Surrogate-model predictions

CsCl-type TbZn(110)/hexagonal MnTe(0001) interface by ML-r2SCAN+rVV10 (remark: this method failed a lab check: work of separation) => work of separation 1.4 J/m²
Cmcm Pd3Te2(021) on Fm-3m CdF2(111) by ML-r2SCAN+rVV10 (remark: this method failed a lab check: work of separation) => work of separation 0.6 J/m²
rock-salt InTe(111)/orthorhombic VB(010) interface by ML-r2SCAN+rVV10 => work of separation 2.6 J/m²
cubic PtSn2(110)/cubic Cu3Au(111) interface by ML-r2SCAN+rVV10 => work of separation 2 J/m²
Ba(110) on MoSi-ended Mo3Si(001) (A15 structure) by ML-r2SCAN+rVV10 (remark: this method has passed no lab check, and failed one on pairs that react) => work of separation 2 J/m²
Li(110) on LiAlO2(100) (γ-LiAlO2 structure) by ML-r2SCAN+rVV10 (remark: this method failed a lab check: a work of adhesion's change between two substrates) => work of separation 0.5 J/m²
Ca(001)/ZnTiO3(10−14) interface by ML-r2SCAN+rVV10 (remark: this method failed a lab check: a work of adhesion's change between two substrates) => work of separation 2.1 J/m²
cubic MgAg(110)/hcp Lu(10-11) interface by ML-r2SCAN+rVV10 => work of separation 2.2 J/m²